* Cu2MnSnS4 (Pmn21): ML-r2SCAN electron band mass 0.25 m_e